Machine-learning estimates, not calculations

We ran ML-estimated hybrid DFT (HSE06) on Cu on Hf's site next to a vacancy of O in monoclinic HfO2 [P21/c] and found that its binding energy (positive if they attract) (between neutral defects) is 6.97 eV.
When a defect pair of the fluorine interstitial and a bismuth substitutional on carbon in 4H-silicon carbide is calculated with ML-predicted hybrid DFT (HSE06), the binding energy (positive if they attract) (Fermi level at the valence band's top) is 0.26 eV.
We ran ML-predicted hybrid DFT (HSE06) on interstitial H next to interstitial Mn in wurtzite GaN [P63mc] and found that its binding energy (positive if they attract) (H_i(+1) + Mn_i(0) → H_i–Mn_i(+1)) is 0.86 eV.
When a defect pair of the cobalt interstitial and an yttrium substitutional on zirconium in monoclinic zirconium oxide [P21/c, no. 14] is calculated with estimated hybrid DFT (HSE06), the binding energy (positive if they attract) (Y_Zr(-1) + Co_i(+1) → Y_Zr–Co_i(0)) is 0.4 eV.
When Ge on Al's site next to interstitial Na in α-Al2O3 [R-3c] is calculated with ML-hybrid DFT (HSE06), the binding energy (positive if they attract) (between neutral defects) is 3.58 eV.
When a defect pair of the chromium interstitial and platinum at a substitutional site in c-silicon is calculated with estimated hybrid DFT (HSE06), the binding energy (positive if they attract) (Fermi level at the valence band's top) is 0.41 eV.
We ran ML-hybrid DFT (HSE06) on a defect pair of the cobalt interstitial and boron at a substitutional site in α-germanium and found that its binding energy (positive if they attract) (B_Ge(-1) + Co_i(+1) → B_Ge–Co_i(0)) is 0.39 eV.
When Ba on Sn's site next to interstitial Mn in α-SnO [P4/nmm] is calculated with ML-hybrid DFT (HSE06), the binding energy (positive if they attract) (Ba_Sn(0) + Mn_i(+2) → Ba_Sn–Mn_i(+2)) is 0.05 eV.
When S on O's site next to Ta on Sn's site in rutile SnO2 [P42/mnm] is calculated with ML-predicted hybrid DFT (HSE06), the binding energy (positive if they attract) (S_O(+4) + Ta_Sn(+1) → S_O–Ta_Sn(+5)) is -0.89 eV.
We ran surrogate hybrid DFT (HSE06) on a defect pair of a zirconium interstitial and zirconium on the hafnium site in ordered Hf0.5Zr0.5O2 [Pc, no. 7] (an ordered alloy) and found that its binding energy (positive if they attract) (Fermi level at the conduction band's bottom) is 0.85 eV.
When Ga on Ti's site next to Sn on Ti's site in rutile TiO2 [P42/mnm] is calculated with ML-hybrid DFT (HSE06), the binding energy (positive if they attract) (Ga_Ti(0) + Sn_Ti(0) → Ga_Ti–Sn_Ti(0)) is -0.02 eV.
We ran ML-predicted hybrid DFT (HSE06) on In on Al's site next to a vacancy of Al in wurtzite AlN [P63mc] and found that its binding energy (positive if they attract) (In_Al(0) + v_Al(-3) → In_Al–v_Al(-3)) is 0.15 eV.